Calculated results with some random noise added

Within approximate hybrid DFT (HSE06), N on O's site next to Zn on Ga's site in InGaZnO4 (P2/m) (an ordered alloy) (remark: N_O–Zn_Ga(+3) may not be converged; the host may rearrange around N_O–Zn_Ga(+2)) is found to have an E(3+/2+) - E_VBM of 1.71 eV.
Within approximate hybrid DFT (HSE06), a tin dopant on a silicon site neighboring interstitial oxygen in quartz (silicon(IV) oxide) (P3_221, No. 154) is found to have an E_b (energy released on pairing) for Sn_Si^0 + O_i^+ + h⁺ -> (Sn_Si–O_i)^2+ of 0.95 eV.
Diffusion of interstitial potassium in carborundum (SiC) (P6_3mc, No. 186) (4H, 1+ charge state) was studied in approximate DFT (r2SCAN) (remark: r2SCAN's barrier changed by -0.42 eV from the smaller supercell to the larger, so it may not be converged in the cell's size; At the highest saddle the closed shell isn't the lowest electronic state), where its migration barrier in the (0 0 1) plane equals 2.56 eV.
Within approximate hybrid DFT (HSE06), F on O's site next to Nb on Ti's site in anatase TiO2 (I41/amd) is found to have an E_b (energy released on pairing) for neutral defects of -0.43 eV.
Al on Hf's site next to Ta on Hf's site in HfZrO4 (Pc) (an ordered alloy) was studied in approximate hybrid DFT (HSE06), where its E_b (energy released on pairing) for Al_Hf^- + Ta_Hf^- -> (Al_Hf–Ta_Hf)^2- equals 0.29 eV.
Diffusion of interstitial antimony in magnesium monoxide (MgO) (Fm-3m, No. 225) (rock-salt, 5+ charge state) was studied in approximate DFT (r2SCAN) (remark: 1 of the search's elastic bands or relaxations gave no result, which could hide a lower path; In r2SCAN another form that isn't compact lies up to 0.5 eV below the one that the barrier counts from), where its three-dimensional migration energy equals 3.7 eV.
Within approximate hybrid DFT (HSE06), an iron dopant on a gallium site neighboring a zirconium dopant on a gallium site in β-gallium sesquioxide is found to have an E_b (energy released on pairing) for Fe_Ga^- + Zr_Ga^+ -> (Fe_Ga–Zr_Ga)^0 of 0.49 eV.
A carbon dopant on a nitrogen site neighboring an indium dopant on a gallium site in wurtzite gallium mononitride was studied in approximate hybrid DFT (HSE06) (remark: the host may rearrange around C_N(+3)), where its E_b (energy released on pairing) for C_N^3+ + In_Ga^0 -> (C_N–In_Ga)^3+ equals 1.33 eV.